Machine-learning estimates, not calculations

A vacancy left by a missing O atom adjacent to an extra Na atom between lattice sites in bixbyite In2O3 was studied in estimated HSE06, where its binding energy (positive if they attract) (Fermi level at the conduction band's bottom) equals -0.03 eV.